Estimates for ideal, clean interfaces

With ML-predicted r²SCAN+rVV10, we obtain for P4/mbm Nb3B2(100) on P63/mmc BaAgP(10-10) (remark: this method failed a lab check: work of separation) an interfacial work of separation of 2.07 J/m^2.
With ML-predicted r²SCAN+rVV10, we obtain for HfGe$_{2}$(001) deposited on ZrS$_{3}$(001) (remark: this method failed a lab check: work of separation) an interfacial work of separation of 0.72 J/m^2.
With ML-predicted r²SCAN+rVV10, we obtain for P63/mmc Nb2AlC(10-10) on Pm-3m NbIr3(110) an interfacial work of separation of 3.44 J/m^2.
Calculations on MnO$_{2}$(100) deposited on SiC(100) (F$\bar{4}$3m) with ML-predicted r²SCAN+rVV10 yield an interfacial work of separation of 4.21 J/m^2.
With ML-predicted r²SCAN+rVV10, we obtain for MgB$_{2}$(10$\bar{1}$1) deposited on Rh(100) an interfacial work of separation of 4.27 J/m^2.
Calculations on I4/mmm Tb2O2Te(103) on R-3m RbLaSe2(0001) with ML-predicted r²SCAN+rVV10 yield an interfacial work of separation of 0.23 J/m^2.
Calculations on Ti$_{2}$GaN(10$\bar{1}$0) deposited on BaZnOS(110) with ML-predicted r²SCAN+rVV10 (remark: this method failed a lab check: work of separation) yield an interfacial work of separation of 1.9 J/m^2.
With ML-predicted r²SCAN+rVV10, we obtain for a Na(110) coating on baddeleyite-structured HfO$_{2}$(001) (remark: this method failed a lab check: a work of adhesion's change between two substrates) an interfacial work of separation of 0.92 J/m^2.
Calculations on a K(110) coating on YF$_{3}$(001) with ML-predicted r²SCAN+rVV10 (remark: this method failed a lab check: a work of adhesion's change between two substrates) yield an interfacial work of separation of 0.55 J/m^2.
With ML-predicted r²SCAN+rVV10, we obtain for a Be(0001) coating on β-gallia-structured Ga$_{2}$O$_{3}$(100) (remark: this method failed a lab check: a work of adhesion's change between two substrates) an interfacial work of separation of 0.62 J/m^2.
Calculations on Cu$_{3}$Al(001) deposited on AlB$_{2}$(10$\bar{1}$1) with ML-predicted r²SCAN+rVV10 yield an interfacial work of separation of 2.6 J/m^2.
Calculations on P-3m1 Zr5Te6(10-10) on I4/mmm Bi2O2Te(112) with ML-predicted r²SCAN+rVV10 (remark: this method failed a lab check: work of separation) yield an interfacial work of separation of 0.91 J/m^2.
Calculations on LaPt$_{2}$(100) deposited on ZrS(001) with ML-predicted r²SCAN+rVV10 yield an interfacial work of separation of 1.38 J/m^2.
With ML-predicted r²SCAN+rVV10, we obtain for Ti$_{5}$Te$_{4}$(110) deposited on Dy(10$\bar{1}$0) an interfacial work of separation of 1.65 J/m^2.
With ML-predicted r²SCAN+rVV10, we obtain for cubic C(110) deposited on Cu$_{2}$CdSiTe$_{4}$(110) an interfacial work of separation of 1.69 J/m^2.
Calculations on Fm-3m Pd(110) on I4/mmm TiGa3(112) with ML-predicted r²SCAN+rVV10 yield an interfacial work of separation of 3.89 J/m^2.